Calculated results with some random noise added

Task: estimate the approximate HSE result for the Hf–Si complex (Hf_Al–Si_Al) in w-aluminum nitride (remark: the host may rearrange around Hf_Al–Si_Al(-2)).
Answer: binding energy (positive if they attract) (Hf_Al(-1) + Si_Al(-1) → Hf_Al–Si_Al(-2)) 1.49 eV

Q: What does approximate HSE give for the H–O complex (H_i–O_i) in ferroelectric orthorhombic hafnium oxide?
A: The binding energy (positive if they attract) (between neutral defects) is 2.98 eV.